| formula | symmetry | method | hole effective mass mh* [m_0] |
|---|---|---|---|
| RaCrOsO6 | P312 | ML-r2SCAN+U | 3.05 |
| HfSnF8 | Fdd2 | ML-HSE06 | 13.1 |
| P4H13C12N3 | Cmc21, orthorhombic | ML-r2SCAN+rVV10 | 4.9 |
| cesium sodium thallium antimonide (CsNaTlSb) | Fm-3m, cubic | ML-r2SCAN+rVV10 | 0.52 |
| C18H14N2O | C2/c, monoclinic | ML-r2SCAN+rVV10 | 8.2 |
| AuP3O9 | C2/c, monoclinic | ML-r2SCAN | 6.6 |
| CaBAsO5 | P31, trigonal | ML-r2SCAN | 3.4 |
| cesium rubidium calcium fluoride (CsRb2Ca2F7) | I4/mmm, tetragonal | ML-r2SCAN | 9.6 |
| Ca6CoVN6 | R3 | ML-r2SCAN | 9.4 |
| calcium titanium tin oxide (Ca4TiSn3O12) | R3c, rhombohedral | ML-r2SCAN | 3.12 |
| Sr2AlRuO6 | Fm-3m | ML-r2SCAN+U | 1.96 |
| ruthenium niobium oxide (RuNb2O6) | Pbcn, orthorhombic | ML-r2SCAN+U | 4.9 |